These calculated values have been blurred a little, so none is exact

approximate HSE06 run on monoclinic HfO2 [P21/c], nearest-neighbor pair of an O interstitial and a Sn atom occupying a Hf site finished: charge-conserving binding energy for Sn_Hf(0) + O_i(0) → Sn_Hf–O_i(0) = 0.31 eV